Estimated by a model fitted to DFT

We ran ML-HSE06 on the Vac<sub>S</sub>–N<sub>i</sub> complex in zinc blende ZnS in No. 216 and found that its binding energy (positive if they attract) (Fermi level at mid-gap) is 2.28 eV.

We ran ML-estimated HSE06 on B on C's site next to interstitial H in C in Fd-3m and found that its binding energy (positive if they attract) (between neutral defects) is 3.61 eV.

When the Sn<sub>Al</sub>–Ti<sub>Al</sub> complex in alpha-Al<sub>2</sub>O<sub>3</sub> is calculated with ML-estimated HSE06, the binding energy (positive if they attract) (Fermi level at mid-gap) is 0.08 eV.

When the Fe<sub>Ga</sub>–Hf<sub>Ga</sub> complex in β-Ga<sub>2</sub>O<sub>3</sub> in No. 12 is calculated with estimated HSE06, the binding energy (positive if they attract) (between neutral defects) is 1 eV.

We ran estimated HSE06 on interstitial C next to interstitial Co in diamond cubic Si in Fd-3m and found that its binding energy (positive if they attract) (Fermi level at the conduction band's bottom) is 1.7 eV.

We ran surrogate HSE06 on Nb on Ti's site next to Te on O's site in anatase TiO2 in I41/amd and found that its binding energy (positive if they attract) (Fermi level at the host's own trapped hole's level) is -1.55 eV.

When the Y<sub>Ga</sub>–N<sub>i</sub> complex in GaN is calculated with ML-predicted HSE06, the binding energy (positive if they attract) (Y_Ga(0) + N_i(+2) → Y_Ga–N_i(+2)) is 0.17 eV.

We ran ML-HSE06 on the Cl<sub>Si</sub>–Na<sub>Si</sub> complex in 4H-SiC and found that its binding energy (positive if they attract) (Cl_Si(+2) + Na_Si(-1) → Cl_Si–Na_Si(+1)) is 2.71 eV.

When the Sr<sub>La</sub>–Be<sub>i</sub> complex in rhombohedral LaAlO<sub>3</sub> in No. 167 is calculated with ML-estimated HSE06, the binding energy (positive if they attract) (Sr_La(-1) + Be_i(0) → Sr_La–Be_i(-1)) is 0.15 eV.

We ran ML-predicted HSE06 on the As<sub>In</sub>–Cl<sub>P</sub> complex in InP and found that its binding energy (positive if they attract) (As_In(0) + Cl_P(+2) → As_In–Cl_P(+2)) is 1.16 eV.

We ran estimated HSE06 on the As<sub>Mg</sub>–N<sub>O</sub> complex in MgO and found that its binding energy (positive if they attract) (As_Mg(+2) + N_O(0) → As_Mg–N_O(+2)) is 2.72 eV.

We ran ML-HSE06 on the Sr<sub>Hf</sub>–Vac<sub>Hf</sub> complex in HfZrO<sub>4</sub> in No. 7 (atomically ordered alloy) and found that its binding energy (positive if they attract) (between neutral defects) is 1.74 eV.

When the In<sub>Hf</sub>–O<sub>i</sub> complex in baddeleyite-type HfO<sub>2</sub> is calculated with estimated HSE06, the binding energy (positive if they attract) (In_Hf(-1) + O_i(-2) → In_Hf–O_i(-3)) is -0.25 eV.

When the B<sub>Ga</sub>–Vac<sub>In</sub> complex in InGaZnO<sub>4</sub> in No. 10 (atomically ordered alloy) is calculated with estimated HSE06, the binding energy (positive if they attract) (B_Ga(0) + v_In(-2) → B_Ga–v_In(-2)) is 0.4 eV.

When the S<sub>N</sub>–Ta<sub>Al</sub> complex in AlN is calculated with ML-HSE06, the binding energy (positive if they attract) (Fermi level at the conduction band's bottom) is 1.56 eV.

We ran ML-predicted HSE06 on the Sn<sub>Mo</sub>–Sn<sub>Mo</sub> complex in 2H-MoS<sub>2</sub> in No. 194 and found that its binding energy (positive if they attract) (Sn_Mo(0) + Sn_Mo(0) → Sn_Mo–Sn_Mo(0)) is 0.04 eV.

We ran ML-predicted HSE06 on the Br<sub>O</sub>–Zn<sub>Sr</sub> complex in tetragonal SrTiO<sub>3</sub> and found that its binding energy (positive if they attract) (Br_O(+1) + Zn_Sr(0) → Br_O–Zn_Sr(+1)) is 0.61 eV.

We ran ML-HSE06 on the Ga<sub>Sn</sub>–P<sub>Sn</sub> complex in cassiterite (SnO<sub>2</sub>) and found that its binding energy (positive if they attract) (between neutral defects) is 2.74 eV.

When the Cl<sub>i</sub>–F<sub>i</sub> complex in Ge is calculated with surrogate HSE06, the binding energy (positive if they attract) (between neutral defects) is 1.44 eV.

When the Al<sub>Hf</sub>–Si<sub>Hf</sub> complex in hafnon (HfSiO<sub>4</sub>) is calculated with ML-predicted HSE06, the binding energy (positive if they attract) (Al_Hf(0) + Si_Hf(+2) → Al_Hf–Si_Hf(+2)) is 0.68 eV.

When the Be<sub>W</sub>–Si<sub>W</sub> complex in 2H-WS<sub>2</sub> in No. 194 is calculated with estimated HSE06, the binding energy (positive if they attract) (Be_W(0) + Si_W(0) → Be_W–Si_W(0)) is 0.68 eV.

We ran estimated HSE06 on Ag on Si's site next to a vacancy of Ge in zinc-blende SiGe in F-43m (an ordered alloy) and found that its binding energy (positive if they attract) (Ag_Si(-1) + v_Ge(0) → Ag_Si–v_Ge(-1)) is 2.4 eV.

We ran estimated HSE06 on the Ag<sub>Zn</sub>–Cu<sub>Zn</sub> complex in ZnO and found that its binding energy (positive if they attract) (Fermi level at the valence band's top) is 0.05 eV.

When the Zr<sub>Si</sub>–Be<sub>i</sub> complex in low quartz (SiO<sub>2</sub>) is calculated with ML-estimated HSE06, the binding energy (positive if they attract) (Zr_Si(0) + Be_i(+1) → Zr_Si–Be_i(+1)) is 1.15 eV.